The numbers that follow are not calculations or measurements: all are machine-learned estimates of what the specified method would give. Some random noise has been added.

Here the binding energy (positive if they attract) (between neutral defects) for the Al(Zn)–Ag(Ga) center in InGaZnO4 (#10, an ordered alloy) is given by ML-predicted HSE06 hybrid DFT as 2.9 eV.
The segregation energy (negative when the best interface site is more stable than a site inside the semiconductor) for interstitial lithium placed at the Ni3Sn4 (relaxed from COD 2106093)-on-Si(001) interface (remark: an idealized interface), according to ML-predicted r2SCAN meta-GGA, is about -0.9 eV.
The ML-predicted r2SCAN+rVV10 data give the interfacial work of separation for the Au(001)/Fe2P-structured Pd2Si(11-21) interface with 0.20 ML of fluorine (remark: this method has passed no lab check, and failed one on pairs that react) as about 1.7 J/m².
In the ML-predicted r2SCAN meta-GGA description of a single cobalt interstitial sitting between the Ta5Si3 (relaxed from COD 1528331) film and the Si(111) surface (remark: an idealized interface), the dopant segregation energy (best interface site relative to the semiconductor interior, negative if the interface is preferred) is about -2.3 eV.
Question: For a-Y0.8Sr0.2O1.4 on Si(001) with an extra aluminum atom between lattice sites at the interface (remark: an idealized interface; a learned potential made the glass), what is the segregation energy (final minus initial energy as the dopant leaves the semiconductor interior for the best interface site) in ML-predicted r2SCAN meta-GGA? Answer: about -1.73 eV.
